Output of a DFT surrogate for materials that may not exist:

Calculations on PbIn8Ti7O28 (P1) with ML-r2SCAN yield a r2SCAN-calculated ε_inf of 4.54.
Calculations on the EuOI (001) surface (P4/nmm) with ML-r2SCAN yield a work function of 6.06 eV.
Calculations on the SrSc2Ni9 (0001) surface (R-3m) with ML-r2SCAN yield a work function of 2.75 eV.
Calculations on copper substituting for tungsten in ordered WSe0.5S1.5 (Pm) with ML-HSE06 (remark: further charges may be stable) yield a transition level ε(0/−1) measured from the VBM of 0.45 eV.
Calculations on DyIrSi (Immm) with ML-PBEsol (remark: 4f levels left out) yield an estimated VBM–CBM gap of 0.00 eV.
Calculations on Mg2Ti3Fe7Ir24Pt4 (P2/m) with ML-r2SCAN yield a shear elastic modulus of 142 GPa.
Calculations on cubic Ge(110) with a hexagonal CuAlO2(10-10) overlayer, coincidence cell 2 with ML-r2SCAN+rVV10 (remark: this method failed a lab check) yield a work of interfacial separation of 0.69 J/m^2.
Calculations on Si0.76Mg0.11Sc0.08Al0.05O1.26N0.38 glass with an ML model of a learned potential yield a dens. of 2.63 g/cm^3.
Calculations on WSSe monolayer (S side down)/Mg(0001) with ML-r2SCAN+rVV10 with HSE06 band edges (remark: this method failed a lab check) yield an n-type barrier height of 0.34 eV.
With ML-HSE06, we obtain for a neutral oxygen vacancy defect in NaAgP2O6 (P2_1/c) (μ_O at the O-rich limit) a ΔEf of 3.65 eV.
Calculations on TiN(001)/zinc blende-type SiC(110) with ML-r2SCAN+rVV10 with HSE06 band edges yield an n-type barrier height of 0.57 eV.
With ML-r2SCAN with hybrid band edges, we obtain for amorphous B0.6Hf0.4O1.7 on 4H-SiC (remark: a learned potential made the glass; this method failed a lab check) an electron barrier from 4H-SiC into B0.6Hf0.4O1.7 of 1.82 eV.